At the ML-r2SCAN level, a (120) slab of CdAl6TiO12 (cadmium aluminum titanium oxide) in #33 shows a surface energy σ of 1.60 J/m². According to ML-r2SCAN+rVV10 with HSE06 band edges, a film of tetragonal Sn (100) on orthorhombic Sr2Ta2O7 (010) (remark: this method failed a lab check) has a Schottky barrier Φn of 0.47 eV. At the ML-r2SCAN level, Mg3TiO5 (magnesium titanium oxide) in #67 shows an ion-clamped dielectric constant of 3.69. According to ML-r2SCAN, NbCr2 on c-BN(110) has a γ_int of 3.55 J/m². According to ML-r2SCAN, a dilute solid solution of palladium in molybdenum (Mo) has a solution energy relative to the elemental solute of 0.95 eV. At the ML-r2SCAN level, a (011) slab of In-Sn-Pt compound InSnPt2 in #20 shows a surface energy σ of 1.05 J/m². At the ML-HSE06 level, Au3Rh3Pt3Ru3Zn5Mg3 in #25 shows an estimated band gap of 0.00 eV. At the ML-r2SCAN+U level, LiBa4U3O12 in Im-3m shows an estimated band gap of 2.44 eV.